Neural-network predictions for known or invented materials (not simulated directly).

Compound & Space group & Case & Functional & Remark & Result \\
\hline
triclinic Ac4HfZrS10 & P-1 & neutral S vacancy, S-rich regime & ML-r2SCAN+rVV10 & - & defect formation enthalpy ΔHf 4.1 eV \\
TlI(010)/LaScO3(100) stack & - & - & ML-r2SCAN+rVV10 with HSE06 band edges & - & valence band discontinuity ΔEv (positive if higher in TlI) 1.7 eV \\
In0.125Ga0.875As0.125Sb0.875/In0.875Ga0.125As on CdSe(110) & - & - & ML-HSE06+SOC & this method failed a lab check & valence band discontinuity ΔEv (positive if higher in In0.125Ga0.875As0.125Sb0.875) 0.6 eV \\
amorphous Te78As22 oxide & - & - & ML-DFT-r2SCAN & a learned potential made the glass & static dielectric constant 20 \\
Fe2PtGe & P4/mmm & (001) surface & ML-DFT-r2SCAN & - & surface energy γ 1.5 J/m² \\
tetragonal Ti2PdPtO2In2 & P-4m2 & - & ML-DFT-r2SCAN & - & plasma frequency ωp 3.3 eV \\
LaSe3 & P21/m & - & ML-DFT-HSE06 & - & predicted bandgap energy 1.3 eV \\
monoclinic Hf5ScSi5 & C2/m & - & ML-DFT-r2SCAN & - & incompressibility 142 GPa \\
Ge/AlAs1−xPx (x = 0.75) heterojunction grown on GaAs(001) & - & - & ML-HSE06+SOC & this method failed a lab check & valence band discontinuity ΔEv (positive if higher in Ge) 1.4 eV \\
orthorhombic CrOI & Pmmn & - & ML-r2SCAN+rVV10 & - & predicted bandgap energy 0.6 eV \\
CaSe(100) with a TaP(001) overlayer & - & - & ML-r2SCAN+rVV10 with HSE06 band edges & this method failed a lab check & electron barrier height 0.3 eV \\
C3H8N4O2S & P21/c & - & ML-DFT-r2SCAN & - & me* 6 mₑ \\
monoclinic AgMgPS4 & Pc & neutral Mg vacancy, Mg-rich regime & ML-r2SCAN+rVV10 & - & defect formation enthalpy ΔHf 5.2 eV \\
β-Al1.5In0.25Ga0.25O3/β-AlxIn1−xGaO3 (x = 0.5) heterojunction grown on β-Al1.25Ga0.75O3(001) & - & - & an ML model of a dielectric-dependent hybrid+SOC & this method failed a lab check & conduction band discontinuity ΔEc (positive if higher in β-Al0.5In0.5GaO3) -1.0 eV \\
Ca0.5Pb0.5Sn0.75Ti0.25O3/BaZrxTi1−xO3 (x = 0.75) heterojunction grown on KTaO3(001) & - & - & an ML model of a dielectric-dependent hybrid+SOC & this method failed a lab check & conduction band discontinuity ΔEc (positive if higher in BaZr0.75Ti0.25O3) -0.5 eV \\
SrSi on top of SiGe(001) & - & - & ML-r2SCAN with HSE06 band edges & this method failed a lab check & electron barrier height 0.6 eV \\
monoclinic CaCoPN & Cm & - & ML-PBEsol+SOC & - & bulk resistivity at room temperature 51 μΩ-cm \\
monoclinic Zr2Pd2GeSb & P21 & - & ML-DFT-HSE06 & - & predicted bandgap energy 0.0 eV \\
Bi2Te3(0001) with a Pt2Ge3(001) overlayer & - & - & ML-r2SCAN+rVV10 with HSE06 band edges & this method failed a lab check & electron barrier height -0.7 eV \\
rhombohedral Sr2Ir3In & R-3m & - & ML-DFT-r2SCAN & - & plasma frequency ωp 3.3 eV \\
tetragonal K2EuH4 & I4/mmm & H vacancy & ML-DD-RSH-CAM & further charges may be stable & donor level (+/0) above Ev 2.1 eV \\
rhombohedral Ga6Si5 & R-3c & - & ML-DFT-r2SCAN & - & incompressibility 76 GPa \\
CN2S2Cl2 & P21/m & - & ML-r2SCAN+rVV10 & - & total (electronic + ionic) dielectric constant 4.6 \\
monolayer WSSe (S side down) on Rh(100) & - & - & ML-r2SCAN+rVV10 with HSE06 band edges & this method failed a lab check & electron barrier height 0.8 eV \\
amorphous La–Si–Ta–O (17.7 at.% La, 16.9 at.% Si, 1.4 at.% Ta and 64 at.% O) & - & - & ML-DFT-r2SCAN & a learned potential made the glass & formation energy per atom (ΔEf) -3.4 eV atom⁻¹ \\
amorphous In57Ga25Zn18 oxide & - & - & ML-r2SCAN+rVV10 & a learned potential made the glass & formation energy per atom (E_form) -1.8 eV atom⁻¹ \\
V8Si & I4/mmm & (001) surface & ML-DFT-r2SCAN & - & electron work function 3.9 eV \\
triclinic FeCu2Hg & P-1 & - & ML-r2SCAN+rVV10 & - & predicted bandgap energy 0.0 eV \\
tetragonal LaRu2Ge2 & I4/mmm & - & ML-r2SCAN+rVV10 & - & plasma frequency ωp 4.2 eV \\
BaCd8Ge4Se & P-3m1 & - & ML-DFT-r2SCAN & - & predicted bandgap energy 0.0 eV \\
C2/c Al2Ge2O7(110) on P4/nmm SnO(001) & - & - & ML-r2SCAN+rVV10 with HSE06 band edges & - & valence band discontinuity ΔEv (positive if higher in Al2Ge2O7) -3.8 eV \\
a-La0.6Al0.4O1.5–SiGe3 interface & - & - & ML-r2SCAN with hybrid band edges & a learned potential made the glass; this method failed a lab check & CBO (La0.6Al0.4O1.5 relative to SiGe3) 2.7 eV \\